A fitted model's guesses (not calculations).

Q: What does ML-HSE06 hybrid DFT give for Ba₂BS₆ (100) in P2₁/c, monoclinic (from the bulk band edges)?
A: The ionization potential is 5.42 eV.

Q: What does ML-r2SCAN+rVV10 give for ZnBe₂Te₃ in P-62m, hexagonal?
A: The estimated band gap is 1.96 eV.

Task: estimate the ML-HSE06 + spin-orbit coupling result for Al0.75Ga0.25Sb/GaSb on In0.75Al0.25As(001) (remark: this method failed a lab check).
Answer: hole barrier from the first layer into the second -0.34 eV

Task: estimate the ML-r2SCAN with HSE06's shift result for glassy Si₃₇Ta₆₃ (remark: a learned potential made the glass; this method failed a lab check).
Answer: estimated Tauc gap 3.03 eV

Task: estimate the ML-HSE06 + spin-orbit coupling result for the CdₓMg₁₋ₓS (x = 0.25)/InₓAl₁₋ₓP (x = 0.3125) heterojunction, strained to Ge (110) (remark: this method failed a lab check).
Answer: electron barrier from the first layer into the second -0.01 eV

Task: estimate the ML-r2SCAN with hybrid band edges result for amorphous Ga₀.₈Zr₀.₂O₀.₉₇N₀.₄₂ on top of Ge (remark: a learned potential made the glass; this method failed a lab check).
Answer: electron barrier 0.75 eV

Q: What does ML-r2SCAN meta-GGA give for Tl₃Ga₉O₂Se₁₃ in P2₁/c, monoclinic?
A: The electron effective mass is 0.67 m_e.

Q: What does ML-r2SCAN+rVV10 give for Fm-3m Ac(111) on I4/mmm Ca4P2O(001) (remark: this method failed a lab check)?
A: The work of separation is 0.87 J/m².

Q: What does ML-r2SCAN with HSE06 band edges give for NbH₂ on top of BeTe (110) (remark: this method failed a lab check)?
A: The electron barrier is 1.65 eV.

Task: estimate the ML-r2SCAN meta-GGA result for Na₂Cd₂O₃ in I4cm, tetragonal.
Answer: hole mass 1.51 m_e

Q: What does ML-r2SCAN+U give for CaVN₄O₁₂ in C2/c, monoclinic (evaluated at temperature T = 300 K)?
A: The isotopically pure lattice thermal conductivity is 1.05 W/(m K).

Q: What does ML-r2SCAN meta-GGA give for a film of crystalline Zn on amorphous HfO₂ (remark: a learned potential made the glass; this method failed a lab check)?
A: The effective work function is 3.96 eV.